Estimated by a model fitted to DFT

crystal & space group & system & theory & remark & result \\
\hline
wurtzite AlN & P63mc & Li on Al's site next to Sn on Al's site & surrogate HSE06 & shallow levels aren't counted & E(+1/0) - E$_{VBM}$ 0.67 eV \\
wurtzite GaN & No. 186 & pair made of vanadium at an interstitial site and a N monovacancy & surrogate HSE06 & - & E$_b$ (positive if bound) for neutral pair from neutral constituents 2.63 eV \\
o-HfO$_2$ & No. 29 & Be-Be pair ($\mathrm{Be_{i}}$–$\mathrm{Be_{Hf}}$) & ML-estimated HSE06 & - & E$_b$ (positive if bound) for neutral pair from neutral constituents 8.24 eV \\
α-quartz SiO$_2$ & - & Cu-F pair ($\mathrm{Cu_{i}}$–$\mathrm{F_{O}}$) & ML-predicted HSE06 & shallow levels aren't counted & E(0/-2) - E$_{VBM}$ 7.12 eV \\
monoclinic ZrO2 & P21/c & Cl on O's site next to Fe on Zr's site & ML-estimated HSE06 & - & E$_b$ (positive if bound) for $\mathrm{Cl_{O}}^{+3}$ + $\mathrm{Fe_{Zr}}^{+1}$ → ($\mathrm{Cl_{O}}$–$\mathrm{Fe_{Zr}}$)$^{+4}$ 0.13 eV \\
bixbyite In2O3 & Ia-3 & Be on In's site next to Br on O's site & ML-estimated HSE06 & - & E$_b$ (positive if bound) for Fermi level at the host's own trapped hole's level 1.29 eV \\
zinc blende Si$_{0.5}$Ge$_{0.5}$ & No. 216 & C-Ga pair ($\mathrm{C_{i}}$–$\mathrm{Ga_{Ge}}$), ordered alloy structure & ML-estimated HSE06 & - & E$_b$ (positive if bound) for Fermi energy at the conduction band edge 0.09 eV \\
3C-SiC & F-43m & La on Si's site next to interstitial O & ML-estimated HSE06 & shallow levels aren't counted & E(+2/+1) - E$_{VBM}$ 0.01 eV \\
diamond-cubic C & No. 227 & $\mathrm{V_{C}}$-mediated $\mathrm{Bi_{C}}$ diffusion, +1 charge state & surrogate HSE06 & - & migration barrier 11.23 eV \\
diamond cubic Si & No. 227 & pair made of C at an interstitial site and vanadium at a substitutional site & ML-estimated HSE06 & - & E$_b$ (positive if bound) for neutral pair from neutral constituents 1.31 eV \\
CaF$_2$ & No. 225 & N-B pair ($\mathrm{N_{F}}$–$\mathrm{B_{Ca}}$) & ML-estimated HSE06 & - & E$_b$ (positive if bound) for $\mathrm{B_{Ca}}^{-1}$ + $\mathrm{N_{F}}^{-2}$ → ($\mathrm{B_{Ca}}$–$\mathrm{N_{F}}$)$^{-3}$ 0.78 eV \\
beta-Si$_3$N$_4$ & - & H-Li pair ($\mathrm{H_{i}}$–$\mathrm{Li_{Si}}$) & estimated HSE06 & - & E$_b$ (positive if bound) for $\mathrm{Li_{Si}}^{-3}$ + $\mathrm{H_{i}}^{-1}$ → ($\mathrm{Li_{Si}}$–$\mathrm{H_{i}}$)$^{-4}$ -1.09 eV \\
alpha-Al$_2$O$_3$ & No. 167 & Sn-Ge pair ($\mathrm{Sn_{Al}}$–$\mathrm{Ge_{Al}}$) & surrogate HSE06 & - & E$_b$ (positive if bound) for neutral pair from neutral constituents 1.45 eV \\
bulk 2H-MoS$_2$ & No. 194 & Bi interstitial migration, +3 charge state & ML-r²SCAN & - & migration barrier 1.57 eV \\
orthorhombic NiSi & No. 62 & $\mathrm{V_{Ni}}$-mediated $\mathrm{P_{Ni}}$ diffusion & estimated r²SCAN & - & migration barrier 2.17 eV \\
CuAu-I ordered In$_{0.5}$Ga$_{0.5}$As & No. 115 & Mg-Ge pair ($\mathrm{Mg_{Ga}}$–$\mathrm{Ge_{Ga}}$), ordered alloy structure & ML-HSE06 & - & E$_b$ (positive if bound) for neutral pair from neutral constituents 0.89 eV \\
cubic CdTe & - & Ga-B pair ($\mathrm{Ga_{Te}}$–$\mathrm{B_{Cd}}$) & ML-predicted HSE06 & - & E$_b$ (positive if bound) for Fermi energy at mid-gap 0.69 eV \\
hexagonal La$_2$O$_3$ & No. 164 & Ta interstitial migration, +1 charge state & surrogate r²SCAN & - & migration barrier 1.31 eV \\
cubic Y$_2$O$_3$ & No. 206 & Ta-Al pair ($\mathrm{Ta_{Y}}$–$\mathrm{Al_{Y}}$) & surrogate HSE06 & shallow levels aren't counted & E(+2/+1) - E$_{VBM}$ 4.49 eV \\
bixbyite Sc$_2$O$_3$ & - & Ni-N pair ($\mathrm{Ni_{i}}$–$\mathrm{N_{i}}$) & ML-estimated HSE06 & shallow levels aren't counted & E(0/-1) - E$_{VBM}$ 3.68 eV \\
ZrSiO4 & I41/amd & Al on Si's site next to K on Si's site & surrogate HSE06 & - & E$_b$ (positive if bound) for $\mathrm{Al_{Si}}^{-1}$ + $\mathrm{K_{Si}}^{-1}$ → ($\mathrm{Al_{Si}}$–$\mathrm{K_{Si}}$)$^{-2}$ 0.08 eV \\
InGaZnO$_4$ & No. 10 & H-I pair ($\mathrm{H_{i}}$–$\mathrm{I_{O}}$), ordered alloy structure & surrogate HSE06 & - & E$_b$ (positive if bound) for Fermi energy at the valence band edge -0.71 eV \\
ordered Hf$_{0.5}$Zr$_{0.5}$O$_2$ & No. 7 & Ta-B pair ($\mathrm{Ta_{Hf}}$–$\mathrm{B_{Hf}}$), ordered alloy structure & ML-predicted HSE06 & shallow levels aren't counted & E$_{CBM}$ - E(-2/-3) 0.34 eV \\
wurtzite ZnO & No. 186 & F-Li pair ($\mathrm{F_{i}}$–$\mathrm{Li_{Zn}}$) & ML-estimated HSE06 & shallow levels aren't counted & E(0/-1) - E$_{VBM}$ 0.95 eV \\